Estimates, from a fitted model

Using ZrCoAs? Its ML-estimated Debye temperature is 480 K.
Using Sr2Co12As7? Its ML-estimated Debye temperature is 310 K.
Using Hf2PB (P63/mmc)? Its ML-estimated thermal expansion coefficient is 7.7 ×10⁻⁶ K⁻¹.
Using La₀.₂₄Gd₀.₇₆? Its ML-estimated elastic stiffness constant C11 is 58 GPa.